Estimated by a model fitted to DFT

## SiC in F-43m, Ta migration by the vacancy mechanism, 3C, on Si's site, paired with a vacancy of Si, charge +4
ML-HSE06 results
energy barrier for diffusion (excluding formation): 4.8 eV